cubic TiIr₃(110)/monoclinic HfO₂(111̄) stack; ML-r2SCAN+rVV10 with HSE06 band edges (remark: this method failed a lab check); electron barrier height: 2.09 eV
lanthanum tin oxide (La₄Sn₃O₁₂) (P1), oxygen monovacancy; ML-HSE06 (remark: further charges may be stable); (+1/0) CTL above the VBM: 3.05 eV
lithium ruthenium niobium oxide (Li₂RuNbO₆) (P1̄), (0 0 1) slab, from the bulk band edges; ML-r2SCAN; ionization potential: 5.99 eV
gallium telluride (GaTe) (P6̄m2), phosphorus replacing tellurium; ML-r2SCAN+rVV10 with HSE06 band edges (remark: further charges may be stable); (0/-1) CTL above the VBM: 0.01 eV
sodium lithium europium oxide (NaLiEuO) (R3̄m); ML-PBEsol; bulk resistivity at room temperature: 22.5 μΩ·cm
CaUO4 (C2221), (010) surface, from the bulk band edges; ML-r2SCAN; ionization potential: 6.67 eV
ordered GaSb₀.₁₂₅As₀.₈₇₅ (F4̄3m), boron at an interstitial site; an ML model of the study of a defect (r2SCAN, against HSE06's band edges) (remark: further charges may be stable); mid-gap defect formation energy in the most favourable chemical-potential limit: 4.25 eV
Cs₇Rb₃BaZn₃Br₁₈ (R3̄); ML-r2SCAN+rVV10; electron effective mass: 0.43 m_0
Ti6ON2 (P42/mnm); ML-r2SCAN; bulk resistivity at room temperature: 34.1 μΩ·cm
La2GeTe4 (C2/m), (100) surface; ML-r2SCAN; ionization potential: 5.29 eV
niobium yttrium arsenide (NbYAs) (P4/nmm), (1 1 1) slab; ML-r2SCAN; E_surf: 1.42 J m-2
LaSi2 on GaN(0001); ML-r2SCAN with HSE06 band edges (remark: this method failed a lab check); electron barrier height: 0.34 eV
CaHf₂S₂N₂(112̄0) slab (R3c); ML-r2SCAN; E_surf: 1.27 J m-2
2L-InSe; ML-r2SCAN+rVV10 (remark: this method failed a lab check); W_sep: 0.240 J m-2
BiAs3O9 (Cc); ML-r2SCAN; high-frequency relative permittivity: 3.38
interface between Rh(111) and BaO-ended BaTiO₃(001); ML-r2SCAN+rVV10 with HSE06 band edges; electron barrier height: 2.37 eV
NbRuPtGa (I-4m2), (001) surface; ML-r2SCAN; E_surf: 2.20 J m-2
thorium carbide (ThC) (Fm3̄m), (1 1 1) slab; an ML model of the study of adsorption in HSE06+D4 (starting from r2SCAN's structures); energy change on nitrogen adsorption using the HSE06 hybrid functional with Grimme's D4 dispersion: -2.07 eV
lanthanum actinium oxide (La₃AcO₆) (Ia3̄), actinium interstitial, at the defect's most favorable μ limit; ML-r2SCAN with HSE06 band edges (remark: further charges may be stable); defect formation energy E^f for a mid-gap Fermi level: -0.83 eV
titanium germanide (Ti₆Ge) (P31m), (0001) slab; ML-r2SCAN; E_surf: 1.96 J m-2
interface of Ga₀.₁₂₅Al₀.₈₇₅Sb with In₀.₄₃₇₅Ga₀.₅₆₂₅As₀.₇₅Sb₀.₂₅ on a (001) AlSb substrate; ML-HSE06 + spin-orbit coupling (remark: this method failed a lab check); valence band step from In₀.₄₃₇₅Ga₀.₅₆₂₅As₀.₇₅Sb₀.₂₅ to Al₀.₈₇₅Ga₀.₁₂₅Sb: -0.18 eV
glassy Y₂O₃–Al₂O₃–La₂O₃ (40 mol% Y₂O₃, 38 mol% Al₂O₃, 22 mol% La₂O₃); ML-r2SCAN (remark: a learned potential made the glass); energy of formation per atom: -3.47 eV atom⁻¹
hafnium scandium bismuth carbide (Hf₆ScBiC₅) (Pm3̄m); ML-r2SCAN; orientation-averaged linear expansion coefficient α(300 K): 6.5 ppm/K
glassy (ZrO₂)₀.₅₄₇(La₂O₃)₀.₁₆₃(HfO₂)₀.₂₉₁; ML-r2SCAN+rVV10 (remark: a learned potential made the glass); ΔE_form: -3.73 eV atom⁻¹
sodium titanium selenide (Na₂Ti₆Se₁₃) (Pbcn); ML-HSE06; estimated VBM–CBM gap: 0.96 eV
glassy (SiO₂)₀.₈₅₇(Al₂O₃)₀.₁₀₉(Na₂O)₀.₀₃₄; ML-r2SCAN (remark: a learned potential made the glass); static dielectric constant: 4.56
glassy Ga₈As₃₃Te₂₆Se₃₃ (at.%); ML-HSE06 (remark: a learned potential made the glass); estimated E_gap (excl. tail states): 1.68 eV
AgIn(SO4)2 (R-3); ML-r2SCAN; effective mass of holes: 6.2 m_0
C₇H₅ClO₂Ru (P2₁/c); ML-r2SCAN; high-frequency dielectric constant ε∞ (r2SCAN): 3.27
MgGe₆Te₇ (R3), temperature: 300; ML-r2SCAN+rVV10; r2SCAN-BTE orientationally averaged lattice thermal conductivity at room temperature in the isotopically pure limit: 1.24 W/m·K
CdS(0001̄)/Cr₃Ga interface; ML-r2SCAN; interfacial energy σ: 1.14 J m-2
Cs11SnTe6PSe9 (P-1); ML-HSE06; estimated VBM–CBM gap: 1.92 eV